Rough figures, taken from calculations and perturbed at random

β-Ga2O3, single Zn atom replacing Ga paired with the Al-on-Ga substitution at nearest-neighbour distance by approximate HSE06 → binding energy for all-neutral constituents -0.09 eV
wurtzite ZnO, substitutional Li on the Zn site paired with Mg substituting for Zn at nearest-neighbour distance by approximate HSE06 (remark: a level of Li_Zn(0) may be missing; Li_Zn probably holds its hole too weakly here) → binding energy (positive if they attract) (Li_Zn(0) + Mg_Zn(0) → Li_Zn–Mg_Zn(0)) -0.13 eV